Estimated by a model fitted to DFT

Task: estimate the ML-HSE06 result for the first-neighbour pair formed by the Al-on-Si substitution and a single Ge atom replacing Si in 3C-SiC (remark: shallow levels aren't counted).
Answer: transition level above valence band (0/-1) 0.26 eV

Q: What does ML-predicted HSE06 give for the Fe interstitial in the first coordination shell of Se on the C sublattice in diamond (remark: shallow levels aren't counted)?
A: The transition level for +1/0 relative to the VBM is 3.17 eV.

Q: What does ML-predicted HSE06 give for a N_i interstitial beside a Sc atom occupying a Hf site in monoclinic HfO2 (remark: shallow levels aren't counted)?
A: The location of ε(-2/-4) above the valence band edge is 3.94 eV.

Task: estimate the estimated HSE06 result for N on O's site next to interstitial Mn in β-Ga2O3 (remark: shallow levels aren't counted).
Answer: transition level above valence band (+2/+1) 2.14 eV

Task: estimate the surrogate HSE06 result for one Zr atom in place of a host Ga atom with one C atom in place of a host Ga atom as its nearest neighbour in wurtzite GaN (P63mc) (remark: shallow levels aren't counted).
Answer: +2/+1 level, VBM-referenced 2.67 eV

Task: estimate the ML-HSE06 result for the Be_Zn-F_Se pair in zinc-blende ZnSe (F-43m) (remark: shallow levels aren't counted).
Answer: transition level above valence band (+1/-1) 2.29 eV

Task: estimate the ML-predicted HSE06 result for the nearest-neighbour pair of the Cu-on-Al substitution and Si at a site normally held by Al in zinc-blende AlAs (remark: shallow levels aren't counted).
Answer: +1/0 charge-state transition energy above the VBM 0.09 eV

Q: What does ML-predicted HSE06 give for Be on Al's site next to interstitial Cr in 2H-AlN (remark: shallow levels aren't counted)?
A: The +3/+2 charge-state transition energy above the VBM is 0.15 eV.

Task: estimate the surrogate HSE06 result for a Ge_Si substitution next to Pt substituting for Si in diamond cubic Si (Fd-3m) (remark: shallow levels aren't counted).
Answer: ε(0/-1) referenced to the valence band edge 0.93 eV

Task: estimate the ML-HSE06 result for a vacancy of Al next to interstitial Li in theta-Al2O3 (remark: shallow levels aren't counted).
Answer: ε(-1/-2) − E_V 1.67 eV

Q: What does ML-predicted HSE06 give for a nearest-neighbor pair of a Cu atom at an interstitial site and Ca in place of one Si atom in α-quartz SiO2 (remark: shallow levels aren't counted)?
A: The transition level above valence band (-1/-3) is 7.44 eV.

Q: What does ML-estimated HSE06 give for the C_O-N_O pair in cubic Y2O3 (Ia-3) (remark: shallow levels aren't counted)?
A: The transition level above valence band (+3/+1) is 3.21 eV.

Task: estimate the surrogate HSE06 result for a complex of Sn substituting for Ti and a single Be atom replacing Ti at nearest-neighbour separation in anatase TiO2 (remark: shallow levels aren't counted).
Answer: ε(0/-2) referenced to the valence band edge 1.26 eV

Q: What does ML-HSE06 give for a Ge_Zr substitution paired with lutetium on the hafnium site in HfZrO4 (Pc) (an ordered alloy) (remark: shallow levels aren't counted)?
A: The E(-1/-3) − E_VBM is 4.35 eV.

Q: What does ML-HSE06 give for a vacancy of O next to a vacancy of O in rock-salt MgO (remark: shallow levels aren't counted)?
A: The +2/+1 level relative to the VBM is 3.26 eV.

Task: estimate the ML-predicted HSE06 result for Te substituting for N beside a P_Si substitution in β-Si3N4 (remark: shallow levels aren't counted).
Answer: transition level above valence band (-2/-4) 5.6 eV

Task: estimate the ML-estimated HSE06 result for the F_O-Sr_Cu pair in cuprite Cu2O (remark: shallow levels aren't counted).
Answer: transition level for +1/0 relative to the VBM 0.28 eV

Task: estimate the ML-predicted HSE06 result for F on O's site next to Se on O's site in rutile SnO2 (remark: shallow levels aren't counted).
Answer: E(+5/+3) − E_VBM 0.23 eV

Task: estimate the surrogate HSE06 result for a complex of an antimony atom occupying a gallium site and the phosphorus vacancy in zinc-blende GaP (remark: shallow levels aren't counted).
Answer: transition level above valence band (+1/-1) 1.3 eV

Task: estimate the ML-estimated HSE06 result for C substituting for La and an empty O lattice site on neighbouring sites in hexagonal La2O3 (remark: shallow levels aren't counted).
Answer: +5/+4 level, VBM-referenced 0.17 eV

Q: What does ML-estimated HSE06 give for C on N's site next to Ti on B's site in cubic BN (remark: shallow levels aren't counted)?
A: The ε(0/-1) − E_V is 5.06 eV.

Task: estimate the ML-HSE06 result for the C_Ga substitutional defect in the first coordination shell of La substituting for Ga in zinc-blende GaAs (F-43m) (remark: shallow levels aren't counted).
Answer: transition level above valence band (0/-1) 1.23 eV

Task: estimate the ML-HSE06 result for the Ga_Sc-Sr_Sc pair in cubic Sc2O3 (remark: shallow levels aren't counted).
Answer: (0/-1) level measured from the valence band maximum 1.05 eV

Q: What does surrogate HSE06 give for one Ni atom in an interstitial position and the Hf-on-W substitution on neighbouring sites in bulk 2H-WSe2 (remark: shallow levels aren't counted)?
A: The E(0/-1) − E_VBM is 0.34 eV.

Q: What does ML-estimated HSE06 give for the Na_Ge-Co_i complex in rutile GeO2 (remark: shallow levels aren't counted)?
A: The transition level above valence band (-1/-2) is 3.62 eV.

Task: estimate the ML-HSE06 result for the Ag_Ga-Zn_Ga complex in cubic GaSb (remark: shallow levels aren't counted).
Answer: -1/-2 level, VBM-referenced 0.29 eV